Rough figures, taken from calculations and perturbed at random

According to approximate HSE06, the first-neighbour pair formed by Zn on the Ga sublattice and a single Ga vacancy in InGaZnO4 (P2/m) (an ordered alloy) (remark: v_Ga(-2) can rearrange into a lower defect; v_Ga can rearrange into a lower defect) has a reaction energy gain for Zn_Ga(-1) + v_Ga(-2) → Zn_Ga–v_Ga(-3) of -0.36 eV.
According to approximate HSE06, a missing Hf atom beside a Ti_Hf substitution in monoclinic HfO2 (P21/c) (remark: the host may rearrange around Ti_Hf–v_Hf(0); the host may rearrange around Ti_Hf–v_Hf(-1); Ti_Hf–v_Hf can rearrange into a lower defect) has a 0/-1 level relative to the VBM of 2.03 eV.
At the approximate HSE06 level, the first-neighbour pair formed by Be substituting for Ga and the As_N substitutional defect in wurtzite GaN (remark: As_N–Be_Ga can rearrange into a lower defect) shows a ε(+2/+1) measured down from the conduction band edge of 3.1 eV.
At the approximate HSE06 level, fluorine at an oxygen site next to a scandium atom occupying a zirconium site in monoclinic ZrO2 shows a complex binding energy, F_O(+1) + Sc_Zr(0) → F_O–Sc_Zr(+1) of 0.44 eV.
At the approximate HSE06 level, Mn_i [+2] in bixbyite Y2O3 (unpaired electrons: 5) shows a migration barrier (in all three dimensions) of 0.71 eV.
According to approximate HSE06, Al at a site normally held by Si adjacent to S at a site normally held by Si in diamond cubic Si (Fd-3m) has a binding energy at E_F = the valence band's top of 2.06 eV.
At the approximate HSE06 level, the 1NN complex of the Sn-on-Ga substitution with Si at a site normally held by Ga in zinc-blende GaAs shows a binding energy of the complex formed via Si_Ga(+1) + Sn_Ga(+1) → Si_Ga–Sn_Ga(+2) of -0.05 eV.
According to approximate HSE06, a nearest-neighbor pair of a Be_Si substitution and substitutional B on the C sublattice in 4H-SiC (remark: B_C–Be_Si(+3) can rearrange into a lower defect; B_C–Be_Si(+2) can rearrange into a lower defect; B_C–Be_Si(+2) has rearranged away from the named sites; B_C–Be_Si can rearrange into a lower defect) has an energy of the +3/+2 transition above the valence band top of 0.15 eV.
At the approximate HSE06 level, the Ga_Hf substitutional defect paired with H at an interstitial site at nearest-neighbour distance in HfZrO4 (Pc) (an ordered alloy) shows a binding energy with pair and constituents neutral of 5.09 eV.
According to approximate r2SCAN, interstitial P atoms in charge state -1 in ZnSe (zinc-blende) has a migration barrier (in all three dimensions) of 0.7 eV.
At the approximate HSE06 level, the Al_Si-C_N complex in sinoite (Si2N2O) shows a E(0/-1) − E_VBM of 1.17 eV.
According to approximate HSE06, B on Ge's site next to Ga on Ge's site in diamond-cubic Ge (Fd-3m) has a pair binding energy at total charge -2 of -0.14 eV.
At the approximate HSE06 level, the Mg_Al-Zr_Al complex in α-Al2O3 shows a transition level above valence band (+1/0) of 0.29 eV.
At the approximate r2SCAN level, Mo atom at an interstitial site [0] in GaP (zinc-blende) (remark: If the spin changes on the way, to 4 unpaired electrons, the barrier in r2SCAN could be as low as 1.72 eV; If the spin changes on the way, to 4 unpaired electrons, the barrier in HSE06 could be as low as 1.74 eV; If the spin changes on the way, to 2 unpaired electrons, the barrier in r2SCAN in the smaller cell could be as low as 2.10 eV) shows a kinetic barrier to long-range diffusion (in all three dimensions) of 1.96 eV.
According to approximate HSE06, N occupying one O site with one Si atom in place of a host Sc atom as its nearest neighbour in cubic Sc2O3 has a pair binding energy for a Fermi level at the conduction band's bottom of 0.03 eV.
At the approximate HSE06 level, the Zn_Ga substitutional defect next to a single C atom replacing As in In0.5Ga0.5As, with In and Ga in alternate (001) planes (the real alloy is mostly random) shows a neutral complex dissociation energy of -0.71 eV.